ML estimates (not calculations)

Within ML-r²SCAN+rVV10, Fm-3m NiSi2(110) on P6/mmm TaB2(10-12), fit 4 (remark: this method failed a lab check) is found to have a work of interfacial separation of 3.26 J/m2.
nickel gold telluride (Ni2AuTe3) (#11) was studied in ML-r²SCAN+rVV10, where its enthalpy of formation equals -0.13 eV atom⁻¹.
Within ML-DFT (r2SCAN), barium titanium aluminum oxide (BaTi2Al2O9) (#14) is found to have an ion-clamped dielectric constant (r²SCAN) of 3.64.
the a-HfO1.71N0.19/monolayer MoSe2 insulator-semiconductor interface was studied in ML-r²SCAN with hybrid band edges (remark: a learned potential made the glass; this method failed a lab check), where its conduction-band edge of the insulator above that of the semiconductor equals 1.82 eV.
Within ML-r²SCAN+rVV10, a (21-30) slab of NbOCl (#186) is found to have an ionization potential (IP) of 4.66 eV.
Within ML-r²SCAN+rVV10, the (010) surface of BaMgN (Cmcm) is found to have a specific surface energy of 0.38 J/m2.
strontium cadmium oxide (SrCd5O6) (#12) was studied in ML-HSE06 with spin–orbit coupling, where its m_e* equals 0.201 m₀.
Within ML-r²SCAN+rVV10, P7H6Br4N2O2 (#9) is found to have an estimated VBM–CBM gap of 1.99 eV.